Machine-learning estimates, not calculations

monoclinic HfO2 [P21/c], W on Hf's site next to interstitial Co; surrogate HSE; E_b (neutral defects, > 0 is attractive): 0.44 eV